Estimated by a model fitted to DFT

## monoclinic zirconium(IV) oxide [P21/c], silicon-rhenium pair (Si_Zr–Re_Zr)
ML-estimated HSE06 results
remark: shallow levels aren't counted
transition level ε(+3/+2) measured from the VBM: 2.41 eV

## 4H-carborundum, vanadium-for-carbon substitution next to an aluminum-for-silicon substitution
ML-predicted HSE06 results
remark: shallow levels aren't counted
transition level ε(+1/0) measured from the VBM: 0.97 eV

## bixbyite diindium trioxide, zinc-strontium pair (Zn_In–Sr_In)
ML-HSE06 results
remark: shallow levels aren't counted
acceptor ionization energy (0/−1): 1.26 eV

## hexagonal lanthanum sesquioxide, titanium-lanthanum pair (Ti_La–La_O)
ML-predicted HSE06 results
remark: shallow levels aren't counted
acceptor ionization energy (0/−1): 4.12 eV

## HfSiO4 [I41/amd], F on O's site next to Mo on Hf's site
ML-predicted HSE06 results
remark: shallow levels aren't counted
transition level ε(+1/0) measured from the VBM: 4.45 eV

## wurtzite AlN [P63mc], Ga on N's site next to Sn on Al's site
ML-HSE06 results
remark: shallow levels aren't counted
transition level ε(+5/+4) measured from the VBM: 0.32 eV

## beta-trisilicon tetranitride [P63/m], beryllium-tin pair (Be_i–Sn_Si)
ML-predicted HSE06 results
remark: shallow levels aren't counted
transition level ε(+2/0) measured from the VBM: 2.4 eV

## monoclinic HfO2 [P21/c], Cu on Hf's site next to W on Hf's site
estimated HSE06 results
remark: shallow levels aren't counted
transition level ε(+2/+1) measured from the VBM: 0.51 eV

## molybdenite (moly disulfide) [P63/mmc], magnesium-gallium pair (Mg_Mo–Ga_Mo)
ML-estimated HSE06 results
remark: shallow levels aren't counted
transition level ε(−1/−2) measured from the VBM: 0.54 eV

## alpha-aluminum(III) oxide [R-3c], vacancy-tin pair (Vac_Al–Sn_Al)
ML-predicted HSE06 results
remark: shallow levels aren't counted
acceptor ionization energy (0/−1): 1.39 eV

## zinc-blende gallium monoarsenide [F-43m], tantalum-tin pair (Ta_Ga–Sn_Ga)
ML-estimated HSE06 results
remark: shallow levels aren't counted
transition level ε(+2/+1) measured from the VBM: 0.63 eV

## α-germanium, lithium-arsenic pair (Li_i–As_Ge)
ML-estimated HSE06 results
remark: shallow levels aren't counted
transition level ε(+2/0) measured from the VBM: 0.56 eV

## rutile tin(IV) oxide [P42/mnm], chlorine-strontium pair (Cl_i–Sr_Sn)
ML-estimated HSE06 results
remark: shallow levels aren't counted
transition level ε(+2/+1) measured from the VBM: 0.12 eV

## MgO [Fm-3m], C on O's site next to Fe on Mg's site
ML-HSE06 results
remark: shallow levels aren't counted
transition level ε(+2/+1) measured from the VBM: 2.11 eV

## zinc-blende GaSb [F-43m], Ga on Sb's site next to interstitial O
ML-estimated HSE06 results
remark: shallow levels aren't counted
acceptor ionization energy (0/−1): 0.3 eV

## anatase TiO2 [I41/amd], interstitial F next to interstitial N
estimated HSE06 results
remark: shallow levels aren't counted
transition level ε(+2/+1) measured from the VBM: 1.72 eV

## diamond cubic elemental silicon, fluorine-silver pair (F_i–Ag_Si)
ML-estimated HSE06 results
remark: shallow levels aren't counted
transition level ε(+1/0) measured from the VBM: 0.44 eV

## alpha-quartz silicon(IV) oxide [P3221], nitrogen-copper pair (N_O–Cu_Si)
surrogate HSE06 results
remark: shallow levels aren't counted
acceptor ionization energy (0/−1): 2.56 eV

## monoclinic gallium sesquioxide, zirconium-niobium pair (Zr_Ga–Nb_Ga)
estimated HSE06 results
remark: shallow levels aren't counted
transition level ε(+2/+1) measured from the VBM: 3.17 eV

## carbon [Fd-3m], hydrogen-cobalt pair (H_i–Co_i)
ML-predicted HSE06 results
remark: shallow levels aren't counted
transition level ε(+1/0) measured from the VBM: 1.98 eV

## zinc-blende InP [F-43m], Ga on P's site next to a vacancy of P
ML-HSE06 results
remark: shallow levels aren't counted
transition level ε(+3/+2) measured from the VBM: 0.04 eV

## wurtzite ZnO [P63mc], Re on Zn's site next to Si on Zn's site
surrogate HSE06 results
remark: shallow levels aren't counted
transition level ε(+5/+4) measured from the VBM: 0.55 eV

## zinc-blende ZnS, tin-magnesium pair (Sn_Zn–Mg_Zn)
surrogate HSE06 results
remark: shallow levels aren't counted
transition level ε(0/−2) measured from the VBM: 3.36 eV

## wurtzite gallium mononitride [P63mc], vanadium at an interstitial site next to cobalt at an interstitial site
estimated HSE06 results
remark: shallow levels aren't counted
transition level ε(+2/+1) measured from the VBM: 2.31 eV